Properties predicted by machine learning for materials that may not exist (not calculations)

| compound | symmetry | functional | remark | result |
|---|---|---|---|---|
| Mo4In3CrBe3Ca5 | Pmmn | ML-DFT-r2SCAN | probably metallic, and in good metals electrons carry most of the heat | minimum lattice thermal conductivity 0.688 W/(m K) |
| Ir2Ni2W3 | Cmmm | ML-DFT-r2SCAN | - | absorption of a small sphere in water (700 to 1350 nm) 3.27 μm²/μm³ |